Neural-network predictions (not simulated directly)

Calculations on P-3m1 Sc2C(0001) on Pm-3m Ti3AlN(100) with ML-r²SCAN+rVV10 (remark: this method failed a lab check) yield a work of separation of 2.75 J/m².
With ML-r²SCAN+rVV10, we obtain for zircon GdVO4(100) on top of trigonal Si3N4(10-10) (remark: this method failed a lab check) a work of separation of 2.09 J/m².
With ML-r²SCAN+rVV10, we obtain for CuAu-type NbIr(100) on top of monoclinic Li3TaO4(001) (remark: this method failed a lab check) a work of separation of 1.98 J/m².
Calculations on tetragonal Ca3BN3(110) on top of Nowotny–Juza LiZnP(110) with ML-r²SCAN+rVV10 (remark: this method failed a lab check) yield a work of separation of 1.08 J/m².
With ML-r²SCAN+rVV10, we obtain for orthorhombic NiSi(111) on top of hexagonal AlN(10-10) (remark: this method failed a lab check) a work of separation of 2.54 J/m².
Calculations on monoclinic InGa3N4(010) [wurtzite (11-20)] on top of NaCl-type KH(100) with ML-r²SCAN+rVV10 (remark: this method failed a lab check) yield a work of separation of 1.16 J/m².
Calculations on Im-3m W(100) on Fm-3m GeTe(100) with ML-r²SCAN+rVV10 (remark: this method failed a lab check) yield a work of separation of 3.57 J/m².
With ML-r²SCAN+rVV10, we obtain for cubic GaP(110) on top of tetragonal ZnSiAs2(101) (remark: this method failed a lab check) a work of separation of 0.75 J/m².
Calculations on cubic ScS(100) on top of zircon-type HfSiO4(100) with ML-r²SCAN+rVV10 (remark: this method failed a lab check) yield a work of separation of 0.85 J/m².
Calculations on monoclinic NdSe2(100) on top of orthorhombic Rh2S3(100) with ML-r²SCAN+rVV10 (remark: this method failed a lab check) yield a work of separation of 0.94 J/m².
Calculations on Pm-3m CsBr(110) on Pnma SrRuO3(010) with ML-r²SCAN+rVV10 (remark: this method failed a lab check) yield a work of separation of 0.80 J/m².
Calculations on cubic ZnSe(110) on top of monoclinic Cu6Sn5(100) with ML-r²SCAN+rVV10 (remark: this method failed a lab check) yield a work of separation of 0.78 J/m².
With ML-r²SCAN+rVV10, we obtain for NaCl-type KI(100) on top of monoclinic PbTi3O7(001) (remark: this method failed a lab check) a work of separation of 0.46 J/m².
Calculations on hexagonal Ti2AlC(0001) on top of orthorhombic CaH2(100) with ML-r²SCAN+rVV10 (remark: this method failed a lab check) yield a work of separation of 2.33 J/m².
Calculations on monoclinic AlWO4(20-1) on top of L12 VRh3(100) with ML-r²SCAN+rVV10 (remark: this method failed a lab check) yield a work of separation of 2.36 J/m².
Calculations on rock-salt NbN(100) on top of TiO2(100) (P4_2/mnm) with ML-r²SCAN+rVV10 (remark: this method failed a lab check) yield a work of separation of 1.52 J/m².
With ML-r²SCAN+rVV10, we obtain for tetragonal CuAu(001) on top of tetragonal Ba2ZnN2(001) (remark: this method failed a lab check) a work of separation of 1.32 J/m².
With ML-r²SCAN+rVV10, we obtain for P-4m2 InGaAs2(112) [zincblende (110)] on Pm-3m MgAg(110) (remark: this method failed a lab check) a work of separation of 1.44 J/m².
With ML-r²SCAN+rVV10, we obtain for cubic InP(100) on top of hexagonal Ti2AlC(0001) (remark: this method failed a lab check) a work of separation of 3.87 J/m².
With ML-r²SCAN+rVV10, we obtain for P63mc CdSe(11-20) on P63/mmc V2AlC(0001) (remark: this method failed a lab check) a work of separation of 2.63 J/m².
Calculations on hexagonal La(0001) on top of anosovite-type Ta3N5(001) with ML-r²SCAN+rVV10 (remark: this method failed a lab check) yield a work of separation of 3.15 J/m².
With ML-r²SCAN+rVV10, we obtain for loellingite FeAs2(010) on top of cubic BaSnO3(100) (remark: this method failed a lab check) a work of separation of 0.95 J/m².
With ML-r²SCAN+rVV10, we obtain for F-43m NbRuSb(110) on Fm-3m K2Te(110) (remark: this method failed a lab check) a work of separation of 0.96 J/m².
Calculations on P6/mmm YSi2(10-11) on P-4m2 CdZnTe2(112) [zincblende (110)] with ML-r²SCAN+rVV10 (remark: this method failed a lab check) yield a work of separation of 0.57 J/m².
With ML-r²SCAN+rVV10, we obtain for P6/mmm TaB2(0001) on Cm InGa3N4(010) [wurtzite (11-20)] (remark: this method failed a lab check) a work of separation of 3.51 J/m².
Calculations on orthorhombic ScSi(001) on top of cubic VH2(110) with ML-r²SCAN+rVV10 (remark: this method failed a lab check) yield a work of separation of 2.34 J/m².
Calculations on tetragonal Zr2Ni(110) on top of α-Tl(0001) with ML-r²SCAN+rVV10 (remark: this method failed a lab check) yield a work of separation of 2.24 J/m².
Calculations on hexagonal Hf5Si3(0001) on top of trigonal Ho2O2Se(0001), coincidence cell 2 with ML-r²SCAN+rVV10 (remark: this method failed a lab check) yield a work of separation of 1.76 J/m².
With ML-r²SCAN+rVV10, we obtain for trigonal SnS2(0001) on top of trigonal Ge2Sb2Te5(0001) (remark: this method failed a lab check) a work of separation of 0.24 J/m².
Calculations on tetragonal BiOI(001) on top of kesterite-type Cu2ZnGeTe4(001) with ML-r²SCAN+rVV10 (remark: this method failed a lab check) yield a work of separation of 0.24 J/m².
Calculations on tetragonal Hf2Si(211) on top of rhombohedral InSe(0001) with ML-r²SCAN+rVV10 (remark: this method failed a lab check) yield a work of separation of 1.26 J/m².
Calculations on hexagonal CdSe(10-10) on top of rhombohedral HgIn(10-14) with ML-r²SCAN+rVV10 (remark: this method failed a lab check) yield a work of separation of 0.69 J/m².